Calculated results with some random noise added

* polar orthorhombic HfO2 (#29), complex formed by O-site C and O-site F: approximate HSE06 hybrid DFT binding energy for C_O^3+ + F_O^+ ⇌ (C_O–F_O)^4+ (energy cost of separating the pair) -0.22 eV
* HfZrO4 (Pc), vacancy of O next to interstitial H, an ordered alloy: approximate HSE06 hybrid DFT binding energy for V_O^2+ + H_i^+ ⇌ (V_O–H_i)^3+ (energy cost of separating the pair) -0.44 eV
* Si-I, complex formed by a substitutional Se dopant and H at an interstitial site: approximate HSE06 hybrid DFT binding energy for Se_Si^+ + H_i^- ⇌ (Se_Si–H_i)^0 (energy cost of separating the pair) 1.19 eV
* α-Al2O3, complex formed by Al-site La and Cu at an interstitial site: approximate HSE06 hybrid DFT binding energy for Fermi level in the middle of the gap (energy cost of separating the pair) 0.45 eV
* beta-Ga2O3, complex formed by interstitial O and interstitial O: approximate HSE06 hybrid DFT (remark: O_i–O_i(-4) may not be converged) binding energy for O_i^2- + O_i^2- ⇌ (O_i–O_i)^4- (energy cost of separating the pair) 0.28 eV
* 4H-SiC (P63mc), Cl on C's site next to interstitial O: approximate HSE06 hybrid DFT binding energy for Cl_C^3+ + O_i^0 ⇌ (Cl_C–O_i)^3+ (energy cost of separating the pair) 0.46 eV
* B1 MgO, magnesium divacancy: approximate HSE06 hybrid DFT binding energy for V_Mg^- + V_Mg^- ⇌ (V_Mg–V_Mg)^2- (energy cost of separating the pair) 1.06 eV
* wurtzite AlN, complex formed by Al-site Ca and H at an interstitial site: approximate HSE06 hybrid DFT binding energy for neutral pair from neutral constituents (energy cost of separating the pair) 4.35 eV